Surrogate-model predictions

CoSn2(100) covered by Cr2AlC(10-10) by ML-estimated r²SCAN+rVV10 -> ideal work of separation (W_sep) 1.75 J/m2
Au(110) covered by NbO(100) by ML-estimated r²SCAN+rVV10 -> ideal work of separation (W_sep) 3.34 J/m2
Mo5Si3(110) covered by Ru(0001) by ML-estimated r²SCAN+rVV10 -> ideal work of separation (W_sep) 5.42 J/m2
Pnma HfSi(001) on Fm-3m PtIn2(111) by ML-estimated r²SCAN+rVV10 -> ideal work of separation (W_sep) 1.88 J/m2
film of Cu(001) on YPO4(100) by ML-estimated r²SCAN+rVV10 (remark: this method failed a lab check: a work of adhesion's change between two substrates) -> separation work 0.83 J/m2
film of V(110) on NiGe(111) by ML-estimated r²SCAN+rVV10 (remark: this method has passed no lab check, and failed one on pairs that react) -> separation work 4.03 J/m2
RbLaO2(10-14) covered by HoTl(100) by ML-estimated r²SCAN+rVV10 (remark: this method failed a lab check: work of separation) -> ideal work of separation (W_sep) 1.56 J/m2
InGaO3(0001) covered by AgScO2(0001) by ML-estimated r²SCAN+rVV10 -> ideal work of separation (W_sep) 2.34 J/m2
Na2PtO2(001) covered by body-centered cubic W(111) by ML-estimated r²SCAN+rVV10 (remark: this method failed a lab check: work of separation) -> ideal work of separation (W_sep) 1.22 J/m2
NdScO3(100) covered by HoS(100) by ML-estimated r²SCAN+rVV10 (remark: this method failed a lab check: work of separation) -> ideal work of separation (W_sep) 1.31 J/m2
PbS(100) covered by Y2Ge2O7(001) by ML-estimated r²SCAN+rVV10 -> ideal work of separation (W_sep) 0.63 J/m2
film of Al(001) on TeO2(101) by ML-estimated r²SCAN+rVV10 (remark: this method failed a lab check: a work of adhesion's change between two substrates) -> separation work 1.84 J/m2